Rough figures, taken from calculations and perturbed at random

{"formula": "monoclinic HfO2", "sg": "P21/c", "case": "C on O's site next to Ta on Hf's site", "xc": "approximate HSE06", "remark": "the host may rearrange around C_O–Ta_Hf(+5); C_O–Ta_Hf(+5) may not be converged", "pairing energy ((C_O–Ta_Hf)⁺⁵ from C_O⁺⁴ + Ta_Hf⁺¹, energy released on pairing) [eV]": -0.85}
{"formula": "alpha-quartz GeO2", "sg": "P3121", "case": "Ge monovacancy adjacent to an O monovacancy (VGe–VO)", "xc": "approximate HSE06", "remark": "the host may rearrange around v_Ge–v_O(0); v_Ge–v_O(0) may not be converged; v_Ge–v_O can rearrange into a lower defect", "trap level E_t − E_v (0/-2) [eV]": 3.47}
{"formula": "4H-SiC", "sg": "P63mc", "case": "Cl at the C position adjacent to P at the C position (ClC–PC)", "xc": "approximate HSE06", "pairing energy ((Cl_C–P_C)⁺² from Cl_C⁺¹ + P_C⁺¹, energy released on pairing) [eV]": -0.18}
{"formula": "wurtzite GaN", "sg": "P63mc", "case": "Be at the Ga position adjacent to F at the N position (BeGa–FN)", "xc": "approximate HSE06", "pairing energy (neutral pair from neutral constituents, energy released on pairing) [eV]": 3.68}
{"formula": "monoclinic ZrO2", "sg": "P21/c", "case": "Nb at the Zr position adjacent to Sr at the Zr position (NbZr–SrZr)", "xc": "approximate HSE06", "remark": "the host may rearrange around Nb_Zr–Sr_Zr(+1)", "trap level E_t − E_v (+1/-1) [eV]": 1.49}
{"formula": "α-quartz SiO2", "sg": "P3221", "case": "Mg on Si's site next to interstitial Li", "xc": "approximate HSE06", "trap depth E_c − E_t (0/-1) [eV]": 5.84}
{"formula": "diamond-cubic Si", "case": "interstitial Ag (Ag_i) diffusion, charge state +1", "xc": "approximate r²SCAN", "migration barrier for 3D diffusion [eV]": 0.5}
{"formula": "α-Al2O3", "sg": "R-3c", "case": "N at the O position adjacent to N at the O position (NO–NO)", "xc": "approximate HSE06", "remark": "the host may rearrange around N_O–N_O(+3)", "trap depth E_c − E_t (+3/+2) [eV]": 7.32}